Estimates, from a fitted model

Columns: ML-estimated thermal conductivity [W/(m K)]; ML-estimated formation enthalpy [eV/atom]; ML-estimated average atomic volume [Å³]; ML-estimated highest phonon frequency [wavenumbers]
Cs0.1Na1.9S = 3.3 -1.27 24.0 233
PrNiSb = 7.3 -0.94 22.5 201
SrMg(TiO3)2 = 4.0 -3.37 10.97 777
Mg3Ni2O5 = 14 -2.36 9.25 547
Sm2.92Er0.08Sc5S12 = 1.6 -2.26 21.1 373
FeOSbSe2 = 1.7 -0.65 21.4 514
PtVSb3 = 2.6 -0.36 21.6 238
Nd2ZrO5 = 2.8 -3.80 14.77 698
NdBi3 = 16 -0.62 30.0 112
CaSiP2 = 7.7 -0.83 21.2 516
KAg2BiF6 (Fm-3m, cubic) = 0.47 -2.00 16.52 457
GaSbIr = 15 -0.41 19.28 206
KCaF3 (Pm-3m) = 4.4 -3.73 16.84 374
GePbS2 = 0.8 -0.47 23.4 326
EuLu2O14Si4Yb = 4.3 -3.50 12.75 1065
MgSi0.2Ge0.8N2Yb0.02O0.03 = 12 -0.91 11.61 897